A fitted model's guesses for materials that may not exist (not calculations).

formula & theory & remark & Φ$_{Bn}$ [eV] \\
\hline
R-3m PdCoO2(0001) on Cc Cu2SiS3(010) & ML-r²SCAN+rVV10 with HSE06 band edges & this method failed a lab check & 1.50 \\
cubic YP(100)/tetragonal Cu$_{2}$HgSiTe$_{4}$(001) interface & ML-r²SCAN+rVV10 with HSE06 band edges & this method failed a lab check & 0.34 \\
cubic Ag(111)/rhombohedral BaSiF$_{6}$(11-20) interface & ML-r²SCAN+rVV10 with HSE06 band edges & this method failed a lab check & 4.02 \\
cubic TiN(100)/cubic GaSb(110) interface & ML-r²SCAN+rVV10 with HSE06 band edges & this method failed a lab check & 0.67 \\
P213 CoSi(110) on P42/n Ag4SiO4(110) & ML-r²SCAN+rVV10 with HSE06 band edges & this method failed a lab check & 0.51 \\
hexagonal PdTe(0001)/orthorhombic GaO$_{2}$H(100) interface & ML-r²SCAN+rVV10 with HSE06 band edges & this method failed a lab check & 1.54 \\
cubic ScAl$_{3}$(100)/tetragonal Cu$_{2}$ZnGeSe$_{4}$(001) interface & ML-r²SCAN+rVV10 with HSE06 band edges & this method failed a lab check & 0.18 \\
cubic YB$_{12}$(111)/tetragonal MgSb$_{2}$O$_{6}$(001) interface & ML-r²SCAN+rVV10 with HSE06 band edges & this method failed a lab check & 0.23 \\